Neural-network predictions for known or invented materials (not simulated directly).

ML-DD-RSH-CAM run on Rb2CdO2 (P21/c), O vacancy (remark: further charges may be stable) finished: trap level Et − Ev (+/0) = 2.89 eV
ML-r2SCAN run on BaLaPd4Si4 (P4/mmm) finished: predicted bandgap energy = 0.00 eV
an ML model of a dielectric-dependent hybrid with spin–orbit coupling run on β-AlₓIn₁₋ₓGaO₃ (x = 0.5)–β-(AlₓGa₁₋ₓ)₂O₃ (x = 0.125) heterointerface (substrate: β-Ga₂O₃(2̄01)) (remark: this method failed a lab check) finished: conduction band offset Ec(β-Al₀.₂₅Ga₁.₇₅O₃) − Ec(β-Al₀.₅In₀.₅GaO₃) = 0.07 eV
ML-r²SCAN with HSE06 band edges run on Ca11Al14O32 (C2), V on Ca's site, in the growth that favours it most (remark: further charges may be stable) finished: midgap formation energy = 0.45 eV
ML-r²SCAN+U and HSE06 run on SrMo₂(AsO₄)₂ (P1̄) finished: ε_inf = 4.19
ML-r²SCAN+U run on Ca₂CeMoO₆ (Cmce) finished: formation energy from the elements = -3.06 eV/atom
ML-r2SCAN run on Ni₃Pt₂Au (P4/mmm), (201) face finished: vacuum work function = 4.94 eV
ML-r²SCAN+rVV10 run on Im-3m V(111) on F-43m AlSb(110) (remark: this method failed a lab check) finished: work of separation = 2.83 J m-2
ML-r²SCAN+rVV10 with HSE06 band edges run on BaSb₂O₆(101̄2)/Si(111) junction finished: valence band offset Ev(BaSb₂O₆) − Ev(Si) = -3.77 eV
ML-r²SCAN+rVV10 run on amorphous 51.3Ta₂O₅–31.9PbO–10.1Nb₂O₅–6.7La₂O₃ (mol%) (remark: a learned potential made the glass) finished: density (d) = 7.31 g cm⁻³
ML-r2SCAN run on amorphous SiO2/HfO2 with an oxide layer of Al (remark: a learned potential made the glass; this method failed a lab check; the HfO2 is largely crystalline) finished: threshold voltage shift = 0.200 V
ML-r²SCAN with HSE06 band edges run on Zr5Si3 on ZnO(0001) (remark: this method failed a lab check) finished: barrier height ΦBn = -0.74 eV
ML-r2SCAN run on amorphous Ir₇₅Fe₂₅ (remark: a learned potential made the glass) finished: density (d) = 15.22 g cm⁻³
ML-PBEsol+U run on Nd₂MgIrO₆ (P2₁/c) finished: static dielectric constant κ = 18.7
ML-r²SCAN+rVV10 run on HfTe₂(0001) deposited on SnWO₄(010) (remark: this method failed a lab check) finished: work of separation = 0.23 J m-2
ML-r²SCAN+rVV10 run on amorphous 67.1TiO₂–15.6La₂O₃–17.3GeO₂ (mol%) (remark: a learned potential made the glass) finished: tensile modulus = 99 GPa
ML-r²SCAN with HSE06's shift run on amorphous Si53Ta44Y3 oxynitride with 77% N (remark: a learned potential made the glass; this method failed a lab check) finished: predicted Tauc-plot optical bandgap = 3.27 eV
ML-r2SCAN run on AgPtAsO₆ (P3̄1c) finished: predicted bandgap energy = 0.00 eV
an ML model of a dielectric-dependent hybrid with spin–orbit coupling run on β-Al0.75In0.5Ga0.75O3/β-AlGaO3 on β-Al0.5In0.25Ga1.25O3(001) (remark: this method failed a lab check) finished: conduction band offset Ec(β-AlGaO₃) − Ec(β-Al₀.₇₅In₀.₅Ga₀.₇₅O₃) = 0.78 eV
ML-r²SCAN+rVV10 run on Zn₂SnSiN₄ (Pna2₁), (010) face finished: VBM depth below vacuum = 5.48 eV
ML-HSE06 run on La₂WO₆ (P6̄2c) finished: ε_inf = 4.26
ML-r2SCAN run on NbO(PO₄) (I4̄m2), (116) face finished: VBM depth below vacuum = 8.46 eV
ML-r2SCAN run on BeZrF₆ (Pnma), (100) face finished: γ_surf = 0.44 J m-2
ML-r²SCAN+D4 run on Ni₈C₇Se₈N (P3m1) finished: shear modulus μ = 27.3 GPa